Estimates, from a fitted model

Columns: ML-estimated elastic constant C11 [GPa]; ML-estimated room-temperature thermal conductivity [W/mK]; ML-estimated atomic volume [Å³]; ML-estimated melting point [K]; ML-estimated elastic modulus [gigapascals]
Fe2.91Co0.09Ge (space group P63/mmc) 210 12.1 12.3 1420 156
Ni0.95Cu0.05 260 140 10.9 1631 213
chromium dinitride 566 56 7.9 1895 602
SrFeIF4 80 1.16 18.7 1020 48.2
Mn0.58Fe0.3867Ga0.3Al0.0333 150 6.6 12.9 1317 161
Nb0.9465Re0.0535 260 35.9 17.9 2520 101
ReHfV 280 23.8 16.7 2528 197
EuFe2Si2 180 7.0 16.4 1569 164
Ti1.34Ni0.66 (space group Pm-3m) 200 3.79 15.0 1502 134
LaRh 100 32.6 23 1487 57
TmTi 110 15.2 23 1611 81
YB2Rh2N 310 18.2 12.0 1986 194
Eu0.8Ce0.2 22 1.33 45 1021 22.1
F2 6.3 2.33 15.2 78.0 8.9
Ga5Bi3O12 140 3.95 12.9 1476 138
Na0.4Ag0.6CoO2 (space group R-3m) 280 6.9 10.5 1578 152
Cu0.98Au0.02 170 335 11.9 1310 128
NbTl3S4 39 0.447 28 929 21.3
NiBiPt (space group Fm-3m) 170 10.9 17.4 1133 101
TmNi2B2N (space group I4/mmm, tetragonal) 320 20.7 10.4 1912 232
La21Fe8Sb7O12 (space group Fm-3m, cubic) 120 1.22 23 1667 98
Cu54Fe23Sn23 160 25.2 14.0 1067 127
MnFeO2 (space group R-3m, rhombohedral) 210 5.0 10.8 1847 138
Ti4Ru 220 18.6 16.0 1782 161